Estimated by a model fitted to DFT

{"compound": "Fm-3m HgF2(110) on P-3m1 Ho2O2Se(01-11)", "method": "surrogate r2SCAN+rVV10", "W_sep [J m⁻²]": 1.6}